A machine-learned model estimated all of the following values to approximate the stated functional; they are not calculations or measurements. Some random noise has been added.

We report the surrogate r2SCAN interface segregation energy (lowest-energy interface site minus semiconductor bulk site) for one S atom in place of a host Si atom at the Zr3In/Si(001) interface (remark: an idealized interface) as -3.66 eV.
With the surrogate r2SCAN+rVV10 functional, the work of adhesion (energy per area to part the interface into relaxed surfaces, leaving the impurity where the energy is lower) for Nb(110) bonded to C49-type HfSi2(111) with 7.0 atoms of S per square nanometre in between (remark: this method has passed no lab check, and failed one on pairs that react) works out to 1.1 J/m².
Surrogate HSE06 predicts the total cluster binding energy for the vacancy-dopant cluster Ga2SeV in silicon (remark: all defects neutral) to be 5.4 eV.
The work of separation for the Cu(111)/YB6(111) (calcium hexaboride structure) junction incorporating 10.4 atoms of N per square nanometre (remark: not checked against measurements), according to surrogate r2SCAN, is 1.1 J/m².
The predicted interfacial segregation energy (energy at the preferred interface site, taking the semiconductor interior as zero) for Ni at an interstitial site placed at the amorphous SrO-on-SiGe(001) interface (remark: an idealized interface; a learned potential made the glass), using surrogate r2SCAN, is about -0.26 eV.
The predicted binding energy for Fe substituting for Ga and one Sb atom in place of a host Ga atom in adjacent positions in the GaP (F-43m) lattice (remark: all defects neutral), using surrogate HSE06, is 0.5 eV.
Modelling As at a site normally held by O in the first coordination shell of an extra Nb atom between lattice sites in Al2O3 (C2/m) with surrogate HSE06, one finds that the neutral-pair binding energy is 4.9 eV.
The short answer is that the surrogate HSE06 complex binding energy (sum of the two neutral formation energies minus that of the neutral pair) for the nearest-neighbour pair of vanadium substituting for Ge and one F atom in an interstitial position in Ge is about 2.17 eV.
Note on C49-TiSi2 on Ge(110) with a single B interstitial at the interface (remark: an idealized interface): segregation energy (energy change on moving the dopant from inside the semiconductor to its most stable interface site) with surrogate r2SCAN is -3.2 eV.
Question: For the Al(001)/TiSi2(001) (C49 structure) junction incorporating 9.5 Zr atoms per square nanometre (remark: not checked against measurements), what is the work of separation (relaxed separated slabs minus the joined interface, per unit area, with the impurity on its preferred side) in surrogate r2SCAN? Answer: 3.2 J/m2.
The table lists the surrogate r2SCAN minimum segregation energy (interface minus semiconductor interior, at the most favourable site) for a single Mg atom replacing Si at the interface of ScPt3 (relaxed from COD 1523300) on Si(001) (remark: an idealized interface) as -3.08 eV.
Going by surrogate r2SCAN+rVV10, the work of separation after relaxation for the Rh(111)/Si-ended X1 oxyorthosilicate-type La2SiO5(010) stack with 4.8e14 S atoms per square centimetre between the layers (remark: this method failed a lab check: a work of adhesion's change between two substrates) should be 0.6 J/m².
Going by surrogate r2SCAN+rVV10, the relaxed work of separation (cost per unit area of detaching the film, with the impurity on the more favourable face) for the Au(111)/rhenium trioxide-type ReO3(110) junction incorporating 3.8e14 atoms/cm² of Zr (remark: this method has passed no lab check, and failed one on pairs that react) should be 1.7 J/m2.
At the surrogate HSE06 level, the binding energy for Pd at a site normally held by Si paired with the Si vacancy at nearest-neighbour distance in Si2N2O (Cmc21) (remark: all defects neutral) is 3.4 eV.
This section concerns a vacant site bordered by one Bi and three Si in substitutional positions in Ge, whose full dissociation energy (cost of separating the cluster into a vacancy and individual dopants, all neutral) in surrogate HSE06 is 1.95 eV.
For the RhSi (FeSi type)/Si(110) heterointerface hosting substitutional As on the Si site (remark: an idealized interface), the dopant segregation energy (positive if the dopant prefers the semiconductor interior to every interface site) expected from surrogate r2SCAN is about -0.9 eV.
Method: surrogate HSE06; property: neutral-interstitial binding energy; structure: the defect in Si (Fd-3m) made by adding an interstitial Sc atom to the vacancy-dopant cluster Ge2V; value: about 3.1 eV.
